Predictions of a model fitted to DFT for known or invented materials:

[ML-HSE06+SOC] AlAs₀.₁₈₇₅Sb₀.₈₁₂₅/InP heterostructure, pseudomorphic on InP(001): estimated second layer's gap = 1.4 eV